Properties predicted by machine learning for possibly hypothetical materials.

Calculations on ScIn3 on SiGe(110) with ML-r²SCAN with HSE06 band edges (remark: this method failed a lab check) yield a Schottky barrier height for electrons of 0.58 eV.
Calculations on a (031) slab of orthorhombic ordered Hg0.5Zn0.5O (Pbam, #55) with ML-DFT (r2SCAN) yield a surface energy σ of 0.56 J m⁻².
Calculations on amorphous Hf53N47 oxide with ML-DFT (r2SCAN) (remark: a learned potential made the glass) yield a static k value of 13.3.
Calculations on hexagonal Ni10O3Sb3 (P-62m, #189) with ML-r²SCAN+rVV10 yield a K0 of 157 GPa.